β-Al1.25In0.25Ga0.5O3/β-Al1.25Ga0.75O3 on β-AlGaO3(−201) by an ML model of a dielectric-dependent hybrid + SOC (remark: this method failed a lab check) -> hole barrier from the first layer into the second 0.3 eV